NaBF4 (P3121) by ML-r2SCAN -> elastic stiffness constant C$_{44}$ 9.2 GPa
CeNaCsBr$_6$ (P$\bar{3}$1c) by ML-r²SCAN+rVV10 -> predicted smallest valence-to-conduction band separation at the same k-point 1.50 eV
GaSrNaO$_3$ (Pna2$_1$) by ML-r2SCAN -> V/N 14.2 Å3/atom
SnMgAs$_2$ (I$\bar{4}$2d), H$_\text{i}$, at the chemical potential limit most favorable to the defect by ML-r²SCAN+rVV10 with HSE06 band edges (remark: further charges may be stable) -> E$_{form}$ at the VBM (q = +1) 0.79 eV
KZnF3 (Cmcm), at 300 K by ML-r2SCAN -> percentage of lattice thermal conductivity from wave-like tunnelling 21.0
Ga$_3$Au$_2$Mg (P31m) by ML-r2SCAN -> lowest Drude plasma frequency 5.26 eV
Zr$_2$Ac$_2$O$_7$ (P2$_1$) by ML-HSE06 -> total magnetic moment per atom 0.000 μ_B/atom
Zr3Ti3Ge (P63/m) by ML-r2SCAN -> crystal binding energy relative to isolated atoms 5.23 eV per atom
Pd$_3$CuSc$_{20}$ (Immm) by ML-r2SCAN -> (ρλ)_max (worst transport axis) 53 ×10⁻¹⁶ Ω m²
C11H12N4O3S (P-1) by ML-r²SCAN+rVV10 -> mass per unit volume 1.56 g cm⁻³
Ba7Ge3SbPO7 (P-1) by ML-r²SCAN+rVV10 and r²SCAN -> sum of IR intensities 11812 km/mol
B$_6$Fe$_{85}$Si$_9$ amorphous alloy by ML-r2SCAN (remark: a learned potential made the glass) -> average CN 12.5